According to ML-r2SCAN+rVV10, AgIn31Te16Se32 (space group Cm) has a hole mass of 2.5 m_e.
At the ML-r2SCAN+rVV10 level, BaGeSeS2 (space group P2/m) shows a hole mass of 0.9 m_e.
At the ML-r2SCAN+U level, Mg1 Mn5 O12 P2 Rb2 (space group P21/c) shows a hole mass of 17 m_e.
According to ML-DFT (r2SCAN), lanthanum(III) oxide (La2O3) (space group Pbca) has a hole mass of 4 m_e.
According to ML-r2SCAN+U, Ba3Cr2ZrO9 (space group C2) has a hole mass of 6 m_e.
According to ML-r2SCAN+rVV10, Hg1 I6 K2 (space group Fm-3m) has a hole mass of 1.0 m_e.
At the ML-r2SCAN+U level, Mo1 O3 Yb1 (space group Pnma) shows a hole mass of 5 m_e.
According to ML-r2SCAN+rVV10, C15H13FN4S2 (space group P-1) has a hole mass of 9 m_e.
According to ML-DFT (r2SCAN), Ba3 H5 I1 (space group Cmcm) has a hole mass of 0.8 m_e.
According to ML-DFT (r2SCAN), Pb1 Sc2 Te4 (space group C2/m) has a hole mass of 0.3 m_e.
According to ML-r2SCAN+U, Cd1 Fe1 Mn2 O6 (space group C2/c) has a hole mass of 3.2 m_e.
According to ML-r2SCAN+rVV10, rubidium aluminate (RbAlO2) (space group Fd-3m) has a hole mass of 1.9 m_e.
According to ML-DFT (r2SCAN), Al1 Ga1 In1 O10 Sc1 Zr2 (space group P21) has a hole mass of 4 m_e.
At the ML-r2SCAN+U level, Ca1 Mn1 O6 Sm2 (space group C2/m) shows a hole mass of 2.8 m_e.
At the ML-r2SCAN+U level, KNiH9C2O10 (space group P-1) shows a hole mass of 11 m_e.
According to ML-DFT (r2SCAN), K2(HSO3)F·H2O (space group P21/m) has a hole mass of 17 m_e.
According to ML-r2SCAN+rVV10, C19H15NO4 (space group P-1) has a hole mass of 10 m_e.
At the ML-r2SCAN+rVV10 level, C14H26CdO6 (space group P-1) shows a hole mass of 11 m_e.
At the ML-DFT (r2SCAN) level, Bi1 Cu2 La1 S6 V2 (space group P21212) shows a hole mass of 2.8 m_e.
According to ML-r2SCAN+rVV10, C10H10Cl2CoF2O2 (space group C2/c) has a hole mass of 20 m_e.
According to ML-DFT (r2SCAN), Bi3 Br2 O4 Rb1 (space group Amm2) has a hole mass of 2.5 m_e.
According to ML-DFT (r2SCAN), Ag2BaGeSeS3 (space group Cm) has a hole mass of 0.5 m_e.
At the ML-r2SCAN+U level, Fr2NaCoF6 (space group Immm) shows a hole mass of 19 m_e.
According to ML-r2SCAN+rVV10, NdBi3S6 (space group P21/m) has a hole mass of 1.3 m_e.
At the ML-DFT (r2SCAN) level, Al1 Ga2 O4 (space group Pmn21) shows a hole mass of 3.2 m_e.
At the ML-r2SCAN+rVV10 level, Ge4 H16 O10 Se3 (space group P21) shows a hole mass of 5 m_e.
At the ML-r2SCAN+rVV10 level, C15H15Mn (space group P63/m) shows a hole mass of 19 m_e.
According to ML-r2SCAN+rVV10, Bi(SH)2Cl (space group P21/m) has a hole mass of 1.1 m_e.
At the ML-DFT (r2SCAN) level, Al2 Ba1 Ge2 O8 (space group P-3m1) shows a hole mass of 5 m_e.
At the ML-r2SCAN+U level, Co1 O6 Sb1 Ta1 (space group P42nm) shows a hole mass of 12 m_e.
According to ML-DFT (r2SCAN), Cd2 F8 Ga1 Li1 (space group P4/mnc) has a hole mass of 4 m_e.
At the ML-r2SCAN+rVV10 level, Cu1 F2 H32 Li12 N4 O4 (space group P-1) shows a hole mass of 26 m_e.